Values estimated by a neural network for known or invented materials:

Crystal  Method  Remark  Work per unit area to separate the interface into two free surfaces [J m⁻²]
hexagonal CdSe(0001)B/CaCN$_2$(01-12)  ML-r²SCAN+rVV10  this method failed a lab check  0.54
SrCaSi(100)/Au$_2$O$_3$(010), fit 2  ML-r²SCAN+rVV10  this method failed a lab check  4.40
Os(0001)/InGaP$_2$(112) [zincblende (110)]  ML-r²SCAN+rVV10  this method failed a lab check  2.99
cubic BN(110)/cubic ZrO$_2$(110)  ML-r²SCAN+rVV10  this method failed a lab check  1.94